Approximate values: calculated results with some random noise added.

The unrelaxed work of separation that approximate r2SCAN+rVV10 assigns to monolayer PbI2 on TiC(100) is 0.72 J/m².
Question: For Br migration by the interstitial mechanism in AlAs (F-43m, zinc-blende, charge +1), what is the migration barrier (in all three dimensions) in approximate r2SCAN meta-GGA? Answer: 0.9 eV.
For F at the O position adjacent to W at the In position in ZnGaInO4 (P2/m, no. 10, an ordered alloy), the binding energy (positive if they attract) (F_O(+1) + W_In(+1) → F_O–W_In(+2)) expected from approximate PBE0 is about -0.78 eV.
Q: What is the approximate r2SCAN meta-GGA free energy of segregation to grain boundaries for Au with I in solid solution (900 K)? A: -0.56 eV.
The approximate HSE06 hybrid DFT value of the migration barrier (in all three dimensions) for Hf migration by the vacancy mechanism in BN (F-43m, zinc-blende, on B's site, paired with a vacancy of B, charge -2) is about 5.12 eV.
Going by approximate r2SCAN with HSE06 band edges, the hole barrier for PdTe2 on CdZnTe2(110) (remark: this method failed its lab check) should be about -0.2 eV.
The short answer is that the approximate r2SCAN (Ansatz, unrelaxed) shift of the electron barrier for substitutional S on Ge site 3 (4 Ti and 3 Si neighbors) in the amorphous Ti0.50(Si,Ge)0.50 contact film on Si0.5Ge0.5 (wide sample 3) is 0.09 eV.
Our approximate HSE06 hybrid DFT estimate of the binding energy (positive if they attract) (Al_Hf(-1) + Sr_Hf(-2) → Al_Hf–Sr_Hf(-3)) for Al at the Hf position adjacent to Sr at the Hf position in ferroelectric orthorhombic HfO2 is about -0.01 eV.
Using approximate HSE06 hybrid DFT, we find that the binding energy (positive if they attract) (La_Hf(-1) + H_i(-1) → La_Hf–H_i(-2)) for La on Hf's site next to interstitial H in HfO2 (Pca21) is 0.5 eV.
What does approximate HSE06 hybrid DFT give for the binding energy (positive if they attract) (W_Hf(0) + v_O(+1) → W_Hf–v_O(+1)) of W at the Hf position adjacent to an O-site vacancy in baddeleyite-type HfO2? 0.4 eV.
